Surrogate-model predictions

* cubic GaAs, single As vacancy adjacent to the P-on-As substitution: estimated HSE06 binding energy when E_F lies at mid-gap 0.14 eV
* monoclinic ZrO2, first-neighbour pair formed by Cl on the O sublattice and Nb substituting for Zr: ML-predicted HSE06 (remark: shallow levels aren't counted) thermodynamic -1/-2 level above the valence band 5.14 eV
* polar orthorhombic HfO2, interstitial Na atom in the first coordination shell of Ta on the Hf sublattice: ML-estimated HSE06 (remark: shallow levels aren't counted) +2/+1 level relative to the VBM 4.46 eV
* β-Si3N4, Sn at a Si site beside substitutional P on the Si sublattice: surrogate HSE06 pair binding energy at total charge -3 -0.05 eV
* wurtzite GaN (P63mc), O occupying one N site and the K-on-Ga substitution side by side: surrogate HSE06 association energy for K_Ga(0) + O_N(+1) → K_Ga–O_N(+1) 1.21 eV
* bixbyite Y2O3, N interstitial, q = +1: ML-estimated r2SCAN rate-limiting migration barrier 1.7 eV
* C, vacancy-mediated Au_C (V_C partner) [-1], diamond-cubic: ML-estimated r2SCAN migration enthalpy 9.74 eV
* Si2N2O (Cmc21), La on the Si sublattice as a nearest neighbour of substitutional F on the O site: estimated HSE06 (remark: shallow levels aren't counted) transition level above valence band (0/-2) 4.82 eV
* GaSb (F-43m), substitutional Hf on the Ga sublattice diffusing with a Ga vacancy in the -2 charge state, zinc-blende: surrogate HSE06 kinetic barrier to long-range diffusion 1.91 eV
* β-Ga2O3, Ga_i interstitial beside a K atom occupying a Ga site: ML-predicted HSE06 (remark: shallow levels aren't counted) transition level above valence band (+3/+2) 0.4 eV
* tetragonal rutile SnO2, nearest-neighbour configuration of B at a site normally held by Sn and one O atom in an interstitial position: surrogate HSE06 (remark: shallow levels aren't counted) 0/-1 level, VBM-referenced 1.68 eV
* theta-Al2O3 (C2/m), fluorine replacing an oxygen atom paired with a C_i interstitial: surrogate HSE06 (remark: shallow levels aren't counted) transition level for 0/-1 relative to the VBM 4.17 eV
* 2H-AlN, Fe on Al's site next to a vacancy of N: ML-estimated HSE06 binding energy (positive if they attract) (Fe_Al(-1) + v_N(-1) → Fe_Al–v_N(-2)) 1.5 eV
* alpha-quartz SiO2 (P3221), Ge on Si's site next to Te on O's site: ML-estimated HSE06 energy released by the reaction Ge_Si(-1) + Te_O(-1) → Ge_Si–Te_O(-2) 1.33 eV
* HfZrO4 (Pc), substitutional Cd on the Zr site and P on the O sublattice side by side, an ordered alloy: ML-estimated HSE06 (remark: shallow levels aren't counted) +1/-1 ionization level above the VBM 3.06 eV
* wurtzite ZnO, C in place of one O atom paired with a vacancy on the O site: ML-estimated HSE06 binding energy when E_F lies at the conduction band's bottom 0.32 eV
* BN (F-43m), Be_B-Zn_B complex: ML-estimated HSE06 binding energy (positive if they attract) (Be_B(-1) + Zn_B(0) → Be_B–Zn_B(-1)) 0.2 eV
* bulk 2H-MoS2, F on S's site next to interstitial O: ML-predicted HSE06 complex binding energy for total charge 0 0.51 eV
* cuprite Cu2O, nearest-neighbour pair of In at a site normally held by Cu and B occupying one Cu site: ML-HSE06 (remark: shallow levels aren't counted) transition level above valence band (+1/0) 1.3 eV
* zircon-type HfSiO4, lutetium in place of one hafnium atom next to substitutional tungsten on the hafnium sublattice: estimated HSE06 binding energy (positive if they attract) (Lu_Hf(-1) + W_Hf(-3) → Lu_Hf–W_Hf(-4)) -0.83 eV
* rutile TiO2 (P42/mnm), Al on the Ti site next to a Cu interstitial: ML-predicted HSE06 binding energy for E_F pinned at mid-gap 0.41 eV
* InGaZnO4 (P2/m), Si_O substitution beside rhenium at an indium site, an ordered alloy: ML-estimated HSE06 (remark: shallow levels aren't counted) 0/-1 level, VBM-referenced 2.89 eV
* germanium, complex of one Au atom in place of a host Ge atom and the Zn_Ge substitutional defect at nearest-neighbour separation: ML-HSE06 (remark: shallow levels aren't counted) -2/-3 level relative to the VBM 0.72 eV
* 3C-SiC (F-43m), B_Si-Be_Si pair: ML-HSE06 energy lowering upon pairing, B_Si(-1) + Be_Si(0) → B_Si–Be_Si(-1) 0.54 eV
* cubic InP (F-43m), interstitial Cl next to interstitial F: ML-estimated HSE06 (remark: shallow levels aren't counted) energy of the 0/-2 transition above the valence band top 1.22 eV
* zinc-blende AlAs, nearest-neighbor pair of interstitial chromium and interstitial beryllium: estimated HSE06 fixed-charge binding energy for Be_i(0) + Cr_i(0) → Be_i–Cr_i(0) 0.71 eV
* litharge-type SnO, Cr_int in the +1 charge state: estimated HSE06 migration barrier 0.73 eV
* bixbyite In2O3, Be_In-Mg_In complex: ML-estimated HSE06 binding energy with pair and constituents neutral 0.93 eV
* In0.5Ga0.5As, with In and Ga in alternate (001) planes (the real alloy is mostly random), K substituting for Ga and one Ga atom in place of a host As atom on neighbouring sites: ML-HSE06 (remark: shallow levels aren't counted) transition level for +1/0 relative to the VBM 0.25 eV
* hexagonal La2O3, substitutional P on the O sublattice diffusing with a O vacancy, q = +3: ML-estimated r2SCAN migration barrier 1.44 eV
* silicon, interstitial Cu and a single Pd atom replacing Si on neighbouring sites: surrogate HSE06 pair binding energy at total charge -1 1.05 eV
* BAs, interstitial Pt atoms in the +2 charge state, zinc-blende: surrogate r2SCAN migration barrier 1.78 eV